Values estimated by a neural network for known or invented materials (not calculations):

[ML-r2SCAN] tetragonal SrCaNF (P4/nmm): me* (∥ ab) = 0.4 m_e
[ML-r2SCAN+rVV10] trigonal CsInGa2Cl8 (P-3): me* (∥ ab) = 0.7 m_e
[ML-r2SCAN+U+rVV10] Cs3KRb4Mn4Cl16 (P-3): me* (∥ ab) = 0.6 m_e
[ML-r2SCAN] NbO(NO4) (P4/n): me* (∥ ab) = 1.6 m_e
[ML-r2SCAN+U] trigonal HgMnWO6 (P312): me* (∥ ab) = 1.1 m_e
[ML-r2SCAN] Ba3PbO5 (R3m): me* (∥ ab) = 0.6 m_e
[ML-r2SCAN+U] Zn2MnF6 (P-3m1): me* (∥ ab) = 0.5 m_e
[ML-r2SCAN] trigonal Cs3KOs2O8 (P-3m1): me* (∥ ab) = 9 m_e
[ML-r2SCAN+U] rhombohedral Tl2CaMnBr6 (R-3): me* (∥ ab) = 0.8 m_e
[ML-r2SCAN] rhombohedral Cs2LiAl3F12 (R-3m): me* (∥ ab) = 0.5 m_e
[ML-r2SCAN+U] tetragonal CrTiAsO6 (P4_2nm): me* (∥ ab) = 2.1 m_e
[ML-r2SCAN] tetragonal Fr3Mg2H7 (P4_2/m): me* (∥ ab) = 0.5 m_e